# Approximate values from a learned model

compound	space group	case	theory	remark	result
Ca3Sn3Te2Se4	No. 1	-	ML-r2SCAN+rVV10	-	electron mass (along c) 0.31 m_e
Bi(0001) on Zr-terminated ZrB2(0001)	-	-	ML-r2SCAN+rVV10	this method failed a lab check	contact angle 0 degrees
In5GaTa	P4/mmm	-	ML-r²SCAN	-	interband ε2 (0.5 eV) 103
Tb2O3	No. 62	T = 300 K	ML-r²SCAN	-	frequency below which heat is carried (90%) 236 cm-1
HfGeSe	P4/nmm	-	ML-r2SCAN+rVV10	-	states at Fermi level 0.130 per eV per atom
FrSrGaF6	No. 149	-	ML-r2SCAN + SOC	-	valence spin splitting 9.17 meV
MgZr2Au	P4mm	-	ML-r²SCAN	-	daylight through a 10 nm film 19.0 %
ZnGeAsP	No. 9	-	ML-r²SCAN	-	size of hydrostatic d 0.48 pC/N